Every entry in this file is a machine-learned estimate of what the listed functional would return, not a calculated or measured result. Some random noise has been added.

Result for substitutional Zn on the Ge site at the plane of contact between Re and Ge(001) (remark: an idealized interface), surrogate r2SCAN level, interface segregation energy: -1.3 eV.
The surrogate r2SCAN segregation energy per atom (most stable interface position minus a position inside the semiconductor) for an interface between amorphous Ta0.7Ga0.3O2.2 and Si(001) containing Ru at an interstitial site (remark: an idealized interface; a learned potential made the glass) is 0.71 eV.
Estimated interfacial dopant segregation energy for one C atom in an interstitial position where Pt2Si meets SiGe(001) (remark: an idealized interface) (surrogate r2SCAN): -0.34 eV.
Surrogate r2SCAN predicts the segregation energy (minimum dopant energy over interface sites minus its energy within the semiconductor) for a single Au interstitial where HfNi2Si2 (relaxed from COD 1539240) meets Si(001) (remark: an idealized interface) to be -1.9 eV.
Using surrogate r2SCAN, we find that the segregation energy for an interstitial S atom at the interface of Ge(110) with an overlayer of Nb3Ge (remark: an idealized interface) is -2.0 eV.
For the interface segregation energy (referenced to the dopant inside the semiconductor, negative if the best interface site attracts it) of substitutional P at the Sn/SiGe(001) interface (remark: an idealized interface), surrogate r2SCAN yields -0.7 eV.
